# Predictions of a model fitted to DFT for possibly hypothetical materials

ML-r²SCAN gives Na4Pt4Al5 (I4/mmm) a free-carrier plasma frequency of 4.3 eV.

ML-r²SCAN predicts that Sc15V6Si9Au5 (P1) has a free-carrier plasma frequency of 1.1 eV.

ML-r²SCAN gives PdPtCu3 (C2/m) a free-carrier plasma frequency of 5.3 eV.

ML-r²SCAN gives Pt3Pd4Cu (I4/mmm) a free-carrier plasma frequency of 5.0 eV.

ML-r2SCAN+U gives CaYMn2O6 (Pmc21) a free-carrier plasma frequency of 2.6 eV.

ML-r2SCAN+rVV10 gives CsCa2LaSi2 (Ibam) a free-carrier plasma frequency of 0.6 eV.

ML-r²SCAN gives Sr2CaAl2Ge2 (Immm) a free-carrier plasma frequency of 2.4 eV.

ML-r²SCAN gives LaPtAg (Cmcm) a free-carrier plasma frequency of 3.8 eV.

ML-r²SCAN predicts that La6Ta3MnAlPd9 (P4/nmm) has a free-carrier plasma frequency of 3.1 eV.

ML-r²SCAN predicts that Rh3NiSi2 (Pnma) has a free-carrier plasma frequency of 2.7 eV.

ML-r²SCAN predicts that CaRu2 (Fd-3m) has a ħω_p (r²SCAN) of 5.1 eV.

ML-r²SCAN predicts that Li2PdH3 (Immm) has a free-carrier plasma frequency of 5.3 eV.